Predictions of a model fitted to DFT:

Compound; Space group; Theory; Onset of direct absorption at 1 per μm [eV]
Na2KGdBr6; R3; ML-r2SCAN+rVV10 shifted to the HSE06 gap; 5.61